About these data: all values are estimated by a machine-learned model of the named method and are neither calculated nor measured. Some random noise has been added.

When the Y(0001)/rock salt-type MgO(001) junction incorporating 4.0e14 S atoms per square centimetre (remark: this method failed a lab check: a work of adhesion's change between two substrates) is treated with estimated r2SCAN+rVV10, the relaxed work of separation is about 0.50 J/m².
Method: estimated r2SCAN; property: relaxed work of separation (impurity left on the energetically preferred surface); structure: an overlayer of Cu(111) on Pd2Si(10-11) (Fe2P structure) with 9.4 atoms/nm² of C at the buried interface (remark: not checked against measurements); value: about 1.5 J/m2.
The entry for the In(101)/HfN(001) (rock salt structure) interface with a sheet density of 1.3e15 Cl atoms per cm² (remark: not checked against measurements) records the estimated r2SCAN work of separation (relaxed, with the impurity staying on whichever surface gives the lower energy) as about 1.0 J/m2.
If estimated r2SCAN+rVV10 is used for an interface holding 8.4 atoms of B per square nanometre between Cr(110) and VSi-ended A15-type V3Si(001) (remark: this method has passed no lab check, and failed one on pairs that react), the resulting relaxed film-substrate work of separation is about 4.9 J/m2.
We report the estimated r2SCAN work of separation (relaxed separated slabs minus the joined interface, per unit area, with the impurity on its preferred side) for the Cd(0001)/B-ended AlB2(0001) (aluminium diboride structure) interface with 1.8e14 atoms/cm² of F (remark: not checked against measurements) as about 0.69 J/m2.
In estimated r2SCAN, the work of adhesion (energy per area to part the interface into relaxed surfaces, leaving the impurity where the energy is lower) associated with Tl(0001) on Zr-ended Zr2SnC(0001) (211 MAX structure) with Al at an areal density of 13.1 nm^-2 trapped beneath the film (remark: not checked against measurements) is about 1.2 J/m2.
The film-substrate work of separation (including relaxation, with the impurity remaining on the surface where it is more stable) obtained with estimated r2SCAN for the TiN(001)/Zr-ended orthorhombic perovskite-type SrZrO3(010) boundary decorated with S at a dose of 4.5e14 cm^-2 (remark: not checked against measurements) is 0.4 J/m².
The entry for Pb(111)/molybdenum disilicide-type MoSi2(001) with Ti at 0.56 monolayer coverage between film and substrate (remark: this method has passed no lab check, and failed one on pairs that react) records the estimated r2SCAN+rVV10 impurity-modified work of separation as 2.0 J/m2.
Based on estimated r2SCAN, the separation energy per unit area (after relaxation, impurity kept on the side that minimizes the energy) for Ni(111) bonded to matlockite-type LaOBr(001) with Cr at 12.8 atoms per nm² in between (remark: not checked against measurements) is estimated at 0.3 J/m2.
Method: estimated r2SCAN+rVV10; property: interfacial work of separation; structure: the Ca(111)-on-N-ended Ta2N(11-21) (ε-Fe2N structure) interface carrying 9.8 atoms of F per square nanometre (remark: this method has passed no lab check, and failed one on pairs that react); value: 1.5 J/m2.
Checked the estimated r2SCAN relaxed adhesion energy (work per area to split the interface, minimized over which surface keeps the impurity) for a layer of CuZn(110) on a substrate of baddeleyite-type HfO2(111) with O at an areal density of 2.1 nm^-2 sandwiched between them (remark: not checked against measurements) and got about 1.12 J/m².
